Estimated by a model fitted to DFT

With ML-predicted r2SCAN, we obtain for interstitially diffusing Cr with charge 0 in GeO2 (rutile) a rate-limiting migration barrier of 0.95 eV.
With ML-estimated HSE06, we obtain for the Cr interstitial carrying total charge +6 in HfZrO4 (ordered ferroelectric) a kinetic barrier to long-range diffusion of 2.36 eV.
Calculations on vacancy-mediated Bi_C (V_C partner) with charge 0 in SiC (F-43m) (3C) with ML-estimated r2SCAN yield a migration barrier of 5.86 eV.
With surrogate HSE06, we obtain for the 0 state of Si_Zn + V_Zn complex in zinc-blende ZnTe a migration barrier of 1.88 eV.
With ML-estimated r2SCAN, we obtain for W atom at an interstitial site in charge state 0 in CdTe (F-43m) (zinc-blende) a migration energy of 0.83 eV.
With ML-r2SCAN, we obtain for the W interstitial [+1] in hafnon, HfSiO4 a rate-limiting migration barrier of 1.06 eV.
With surrogate r2SCAN, we obtain for vacancy-assisted Zr on Si sites (with V_Si) in CoSi2 (fluorite-type) a rate-limiting migration barrier of 2.07 eV.
Calculations on Cr atom at an interstitial site in the +1 charge state in bulk hexagonal BN with ML-estimated r2SCAN yield a migration barrier of 0.42 eV.
Calculations on the +2 state of Cr_int in MgO (Fm-3m) (rock-salt) with ML-estimated r2SCAN yield a migration energy of 0.8 eV.
Calculations on mobile interstitial Zr with charge +2 in rutile SnO2 with ML-estimated HSE06 yield an energy barrier for diffusion (excluding formation) of 1.71 eV.
Calculations on Ca(i) in the +2 charge state in InGaZnO4 (ordered crystalline) with estimated r2SCAN yield a migration barrier of 1.08 eV.
With ML-predicted r2SCAN, we obtain for migration of interstitial Nb in InP (F-43m) (zinc-blende, charge +2) a migration barrier of 1.47 eV.
Calculations on mobile interstitial Ti, q = +3 in wurtzite ZnO with ML-r2SCAN yield a migration barrier of 1.15 eV.
With ML-predicted r2SCAN, we obtain for Ti(Ga) diffusing via V(Ga) [+2] in GaSb (zinc-blende) a migration energy of 1.67 eV.
With ML-predicted r2SCAN, we obtain for the +2 state of Pd interstitial in Y3Al5O12 (garnet) an energy barrier for diffusion (excluding formation) of 0.94 eV.
Calculations on the -2 state of C atom at an interstitial site in ZrSiO4 (zircon-type) with ML-predicted r2SCAN yield a migration barrier of 1.23 eV.
Calculations on migration of interstitial palladium in AlAs (F-43m) (zinc-blende, charge +2) with ML-predicted r2SCAN yield a migration barrier of 0.75 eV.
Calculations on S_Ir + V_Ir complex in Ir (Fm-3m) (fcc) with estimated r2SCAN yield a rate-limiting migration barrier of 1.7 eV.
Calculations on vacancy-assisted Nb on Ga sites (with V_Ga) carrying total charge -3 in wurtzite GaN with ML-HSE06 yield a rate-limiting migration barrier of 2.64 eV.
With surrogate DFT-r2SCAN, we obtain for vanadium migration by the interstitial mechanism in LiTaO3 (R3c) (rhombohedral, charge +2) a migration barrier of 2.14 eV.
Calculations on vanadium hopping between interstitial positions in polar orthorhombic HfO₂ (charge state 0) with ML-r2SCAN yield a migration barrier of 2.24 eV.
With surrogate r2SCAN, we obtain for C_O–V_O pair in the -2 charge state in Sc2O3 (Ia-3) (bixbyite) a rate-limiting migration barrier of 2.94 eV.
With estimated HSE06, we obtain for O-site P with an adjacent O vacancy in the +3 charge state in bixbyite In2O3 a migration barrier of 2 eV.
With ML-predicted HSE06, we obtain for migration of interstitial Mo in ZnSe (F-43m) (zinc-blende, charge +2) a migration barrier of 1.02 eV.